Estimated by a model fitted to DFT

Formula; Method; Ideal work of separation (W_sep) [J m⁻²]
nickel subsulfide (101̄1)/iron monoboride (210) junction; ML-estimated r2SCAN+rVV10; 2.1
sodium sulfide (111)/strontium nitride iodide (112̄0) junction; ML-estimated r2SCAN+rVV10; 0.4